Machine-learning estimates, not calculations

Task: estimate the ML-predicted r²SCAN+rVV10 result for RuAl (110) in contact with B-terminated TaB2 (0001) (aluminium diboride type) (remark: this method has passed no lab check, and failed one on pairs that react).
Answer: work of separation 4.07 J/m²

Task: estimate the ML-predicted r²SCAN+rVV10 result for Pt3Sn (111) in contact with TaSi2 (10−11) (C40 type) (remark: this method has passed no lab check, and failed one on pairs that react).
Answer: work of separation 3.47 J/m²